ML estimates for real and hypothetical materials (not calculations).

At the ML-HSE06 level, a calcium vacancy in Ca2OSe [I-42d] (remark: further charges may be stable) shows a (1+/0) charge transition level above the VBM of 0.7 eV.